Na2Si3O7 (Pbcm); ML-r2SCAN meta-GGA; birefringence δ 0.013
ZnInAlSe₄ (#82); ML-r2SCANh, of the electrons alone, at long wavelengths; birefringence δ 0.018